## Fe₀.₇₅Sn₀.₁₁Co₀.₁Al₀.₀₄ metallic glass
ML-r2SCAN meta-GGA results
remark: a learned potential made the glass
formation energy: 0.1 eV/atom

## amorphous Ta44Mo36Zr20 oxide
ML-r2SCAN+rVV10 results
remark: a learned potential made the glass
formation energy: -2.9 eV/atom

## Zr₀.₆₅Si₀.₂₄B₀.₁₁ metallic glass
ML-r2SCAN meta-GGA results
remark: a learned potential made the glass
formation energy: -0.5 eV/atom

## amorphous Fe58Co27P15
ML-r2SCAN meta-GGA results
remark: a learned potential made the glass
formation energy: -0.1 eV/atom